Approximate values: calculated results with some random noise added.

The approximate HSE E<sub>bind</sub> (neutral defects, positive means attraction) for Mo on W's site next to N on S's site in 2H-WS2 (P63/mmc) is about -0.11 eV.
In approximate HSE, the E<sub>bind</sub> (neutral defects, positive means attraction) associated with a vacancy of Hf next to a vacancy of O in HfZrO4 (Pc, an ordered alloy) (remark: the host may rearrange around v_Hf–v_O(0); v_Hf(0) can rearrange into a lower defect; the host may rearrange around v_Hf(0); v_Hf can rearrange into a lower defect) is 6.3 eV.
Approximate HSE puts the E<sub>bind</sub> (neutral defects, positive means attraction) for Be on Ga's site next to a vacancy of As in CuAu-I ordered InGaAs2 (P-4m2, an ordered alloy) at about 1.09 eV.
When C on Si's site next to P on Si's site in β-Si3N4 (P63/m) is treated with approximate HSE, the E<sub>bind</sub> (neutral defects, positive means attraction) is about 1.8 eV.
With the approximate HSE functional, the E<sub>bind</sub> (neutral defects, positive means attraction) for Mg on Zn's site next to Si on Zn's site in wurtzite ZnO (P63mc) works out to about 0.12 eV.
For Li on Zn's site next to interstitial H in InGaZnO4 (P2/m, an ordered alloy), the E<sub>bind</sub> (neutral defects, positive means attraction) at the approximate HSE level of theory is 3.69 eV.
What does approximate HSE give for the E<sub>bind</sub> (neutral defects, positive means attraction) of a Nb-on-Mo substitution neighboring a P-on-S substitution in 2H-MoS<sub>2</sub>? about 0.0 eV.
The approximate HSE result for the E<sub>bind</sub> (neutral defects, positive means attraction) of an Al-on-B substitution neighboring a Si-on-B substitution in h-BN (P6<sub>3</sub>/mmc, no. 194) is 0.2 eV.
The E<sub>bind</sub> (neutral defects, positive means attraction) for a C-on-Si substitution neighboring an O interstitial in α-quartz SiO<sub>2</sub>, according to approximate HSE, is about 0.58 eV.
Our approximate HSE estimate of the E<sub>bind</sub> (neutral defects, positive means attraction) for Sn on Si's site next to interstitial Na in α-quartz SiO2 (P3221) is about 3.0 eV.
In the case of a Hf-on-Ge substitution neighboring a H interstitial in alpha-quartz GeO<sub>2</sub> (P3<sub>1</sub>21, no. 152), the E<sub>bind</sub> (neutral defects, positive means attraction) from approximate HSE is 0.61 eV.
For an Al-on-Hf substitution neighboring a H interstitial in monoclinic HfO<sub>2</sub> (P2<sub>1</sub>/c, no. 14), the E<sub>bind</sub> (neutral defects, positive means attraction) expected from approximate HSE is 5.31 eV.
Approximate HSE | a Cd-on-In substitution neighboring an O-on-P substitution in zinc-blende InP | E<sub>bind</sub> (neutral defects, positive means attraction) | about 2.45 eV
Approximate HSE E<sub>bind</sub> (neutral defects, positive means attraction) for a Be-on-B substitution neighboring a Be-on-B substitution in hexagonal BN: 0.80 eV.
